| Formula | Symmetry | Case | Functional | Remark | Result |
|---|---|---|---|---|---|
| BiV4As3 | P-43m | - | ML-r2SCAN+rVV10 | - | mean linear CTE at 300 K 8.8 ppm/K |
| GaRu2CaC | Cmcm | (010)-oriented surface | ML-r2SCAN | - | WF 2.85 eV |
| β-Al1.25In0.25Ga0.5O3/β-Al1.5In0.25Ga0.25O3 on a (−201) β-Ga2O3 substrate | - | - | an ML model of a dielectric-dependent hybrid + spin-orbit coupling | this method failed a lab check | conduction band offset of the second layer with respect to the first layer 0.24 eV |
| TiCu6Ge | Amm2 | - | ML-r2SCAN | - | intrinsic resistivity at 300 K 25.2 micro-ohm cm |
| zirconium (Zr) | P63/mmc | dilute Mg impurity | ML-r2SCAN | - | enthalpy of solution from the pure element 0.23 eV |
| Pt4Ni3Zn2Mg13 | P-1 | (10-1)-oriented surface | ML-r2SCAN | - | surface energy σ 1.10 J/m² |
| melt-quenched amorphous zinc phosphorus oxynitride (Zn0.88P0.12O0.653N0.351) | - | - | ML-r2SCAN+rVV10 | a learned potential made the glass | formation energy per atom -1.24 eV per atom |
| Na2Mg2Te3 | C2/m | - | ML-r2SCAN+rVV10 | - | hole eff. mass 0.97 m0 |
| ordered Ga0.25Al0.75N | P-43m | - | ML-r2SCAN | without LO-TO splitting | highest Γ-point phonon frequency 740 cm⁻¹ |
| Y2CaO4 | Fd-3m | - | ML-HSE06 | - | electronic dielectric constant 3.30 |
| MgO(100) (Fm-3m) with a Cu2O(110) (Pn-3m) overlayer | - | - | ML-r2SCAN+rVV10 with HSE06 band edges | - | valence band offset of the film with respect to the substrate 2.15 eV |
| K3Ta(O2)4 | I-42m | - | ML-r2SCAN | - | K0 41.5 GPa |